# Output of a DFT surrogate for real and hypothetical materials

Mg52.5O37.5N10 glass; ML-r2SCAN+rVV10 (remark: a learned potential made the glass); ρ 2.80 g/cc
Nb8.9Ta8.6La7.6Ti6.7O68.3 glass; ML-r2SCAN+rVV10 (remark: a learned potential made the glass); ρ 5.86 g/cc
germanium-tellurium-selenium glass (17 at.% Ge, 43 at.% Te and 40 at.% Se); ML-r2SCAN+rVV10 (remark: a learned potential made the glass); ρ 4.91 g/cc
Hf27B8.2Al2.3Ca1.6O40.2N20.7 glass; ML-r2SCAN+rVV10 (remark: a learned potential made the glass); ρ 8.08 g/cc
hafnium-tellurium-selenium glass (57 at.% Hf, 17 at.% Te and 26 at.% Se); ML-r2SCAN+rVV10 (remark: a learned potential made the glass); ρ 10.71 g/cc
amorphous Na71Al29 oxide; ML-r2SCAN+rVV10 (remark: a learned potential made the glass); ρ 2.73 g/cc
Zn36Sn5.8W2.7O55.6 glass; ML-r2SCAN+rVV10 (remark: a learned potential made the glass); ρ 6.02 g/cc
Al14.7Mg12K9.3Si8.4O55.6 glass; ML-r2SCAN+rVV10 (remark: a learned potential made the glass); ρ 2.60 g/cc
glassy tantalum-titanium-cobalt (37 at.% Ta, 36 at.% Ti and 27 at.% Co); ML-DFT-r2SCAN (remark: a learned potential made the glass); ρ 10.65 g/cc
glassy Mo4Al; ML-DFT-r2SCAN (remark: a learned potential made the glass); ρ 8.64 g/cc
amorphous Fe71Ta21Ge8; ML-DFT-r2SCAN (remark: a learned potential made the glass); ρ 10.42 g/cc
amorphous Si54Ba27Mg19 oxynitride with 46% N; ML-r2SCAN+rVV10 (remark: a learned potential made the glass); ρ 3.84 g/cc